Machine-learning estimates, not calculations

Crystal, Space group, System, Functional, Result
HfZrO4, Pc, "vacancy left by a missing Zr atom in the first coordination shell of one Y atom in place of a host Hf atom, an ordered alloy", ML-estimated HSE06, binding energy at E_F = the conduction band's bottom -0.41 eV
HfSiO4, I41/amd, B on Hf's site next to Nb on Hf's site, estimated HSE06, binding energy associated with B_Hf(-1) + Nb_Hf(+1) → B_Hf–Nb_Hf(0) 0.65 eV
beta-Ga2O3, -, As_Ga-P_Ga complex, ML-predicted HSE06, binding energy associated with As_Ga(+2) + P_Ga(+2) → As_Ga–P_Ga(+4) -1.16 eV
2H-AlN, -, Li on the Al site beside C substituting for Al, estimated HSE06, binding energy of the complex formed via C_Al(+1) + Li_Al(0) → C_Al–Li_Al(+1) 1.25 eV
monoclinic HfO2, -, nearest-neighbor pair of a Fe_Hf substitution and F at an O site, ML-estimated HSE06, binding energy of the complex formed via F_O(+1) + Fe_Hf(+1) → F_O–Fe_Hf(+2) -0.17 eV
rutile GeO2, -, Hf at a Ge site next to interstitial Cl, ML-estimated HSE06, binding energy (attraction positive) for Hf_Ge(0) + Cl_i(+1) → Hf_Ge–Cl_i(+1) 0.39 eV
α-Al2O3, -, Si occupying one O site immediately neighbouring Mg substituting for Al, ML-estimated HSE06, complex binding energy for total charge -3 -0.63 eV
2H-MoS2, P63/mmc, single Cu interstitial directly beside Ta at a site normally held by Mo, ML-predicted HSE06, association energy for Ta_Mo(-1) + Cu_i(+1) → Ta_Mo–Cu_i(0) 0.51 eV
quartz (SiO2), P3221, interstitial N beside Ge replacing a Si atom, ML-estimated HSE06, energy released by the reaction Ge_Si(0) + N_i(+2) → Ge_Si–N_i(+2) 0.15 eV
ceria (CeO2), Fm-3m, Fe replacing a Ce atom beside C replacing an O atom, ML-HSE06, binding energy (attraction positive) for C_O(+6) + Fe_Ce(-1) → C_O–Fe_Ce(+5) 2.29 eV
zinc-blende GaP, F-43m, "complex of an extra, interstitial H atom and a Li_i interstitial", surrogate HSE06, pair binding energy (H_i(-1) + Li_i(+1) → H_i–Li_i(0)) 0.93 eV
rhombohedral LaAlO3, -, complex of Cu substituting for La and Ni on the Al site, surrogate HSE06, binding energy (positive if they attract) (between neutral defects) 0.9 eV
rutile SnO2, -, nearest-neighbor pair of a Nb_Sn substitution and Ga substituting for O, ML-estimated HSE06, charge-conserving binding energy for Ga_O(0) + Nb_Sn(+1) → Ga_O–Nb_Sn(+1) 0.62 eV
bixbyite In2O3, Ia-3, one As atom in place of a host In atom paired with substitutional Si on the O site at nearest-neighbour distance, ML-estimated HSE06, Fermi-level-dependent binding energy at mid-gap -0.09 eV
sinoite (Si2N2O), -, one Mn atom in place of a host Si atom as a nearest neighbour of a vacancy left by a missing N atom, ML-HSE06, binding energy of the pair in charge state +1 1.72 eV
zinc-blende GaAs, F-43m, In_Ga substitution paired with phosphorus substituting for gallium, surrogate HSE06, binding energy (positive if they attract) (Fermi level at the valence band's top) 0.05 eV